Neural-network predictions for possibly hypothetical materials

When MoK₂Se₄ [Pnma] is calculated with ML-r2SCAN+rVV10 shifted to the HSE06 gap, the refractive index in the long-wavelength limit is 2.61.

We ran ML-r2SCAN+rVV10 shifted to the HSE06 gap on Sr₂SiF₈ [C2/m] and found that its refractive index in the long-wavelength limit is 1.424.

We ran ML-r2SCAN+rVV10 shifted to the HSE06 gap on SrCsCl₃ [Pm-3m] and found that its refractive index in the long-wavelength limit is 1.61.

When LaAgCsCl₅ [C2/c] is calculated with ML-r2SCAN+rVV10 shifted to the HSE06 gap, the refractive index in the long-wavelength limit is 1.70.